Estimates, from a fitted model

# ML-estimated in-plane lattice constant [nm]; ML-estimated average atomic volume [Å³ per atom]; ML-estimated heat of formation [eV per atom]
AlFe3C (Pm-3m, No. 221): 0.3665 10.7 -0.15
Mo3WCs2O12 (P6_3, No. 173): 0.873 16.7 -2.16
YbAsPt (P-62m): 0.635 19.3 -1.17
Ba0.15Sr0.85CoF4 (P4/nmm, No. 129): 0.5540 14.0 -3.23
KRbSe (P4/nmm, No. 129): 0.5610 38 -1.32
ZnCaSi (P6_3mc, No. 186): 0.4240 21 -0.46
SnTiCa2O6 (Fm-3m, No. 225): 0.681 11.7 -3.00
Ti0.32Hf0.68Te2 (P-3m1, No. 164): 0.3989 29 -0.90